Within ML-r2SCAN+rVV10, Ca2Tb2Bi8Te17 (space group C2/m, #12) (at T = 300 K) is found to have a lattice component of thermal conductivity (κl) of 0.96 W/m-K. PbNi2Sn (space group Fm-3m, #225) was studied in ML-r2SCAN, where its reflectance at a wavelength of 450 nm equals 49.8 %. Sc2NiAu (space group Amm2, #38) was studied in ML-r2SCAN, where its spectral width of the hyperbolic regime equals 0.000 eV. Within ML-r2SCAN+U, BaZn2Cu2F12 (space group Pmm2, #25) is found to have a magnetic moment per atom of 0.000 μB per atom. Within ML-r2SCAN+U, CdCo2YO6 (space group P1, #1) is found to have a magnetic ordering temperature in the mean-field approximation of 89 K. ScAuIn2 (space group P4/nmm, #129) was studied in ML-r2SCAN, where its θD equals 230 K. ZnCaRhO4 (space group Imma, #74) was studied in ML-HSE06, where its electronic contribution to the polarizability equals 12.3 Å³ per formula unit. Li28Cd14Ni7B4Rh5 (space group P-4m2, #115) was studied in ML-r2SCAN, where its stiffness matrix element C44 equals 37.6 GPa. Within ML-r2SCAN, Ti2TaPt3 (space group Imma, #74) is found to have an electronic DOS at the Fermi energy of 0.623 per eV per atom. AcGd3MnMo2O13 (space group I4/mmm, #139) was studied in ML-HSE06, where its estimated smallest direct band-gap energy Eg,dir equals 1.95 eV. A calcium-on-lanthanum antisite defect (Ca_La) in CaLaLiTe3 (space group P21/m, #11) (under the most favorable growth conditions for the defect) was studied in ML-r2SCAN+rVV10 with HSE06 band edges (remark: further charges may be stable), where its formation energy E_f of the defect with charge 0 for a Fermi level at the top of the valence band equals 1.15 eV. Within ML-r2SCAN, Ba4Sb2O9 (space group P21/c, #14) is found to have an energy separation ΔE to the next valence band of 0.000 eV.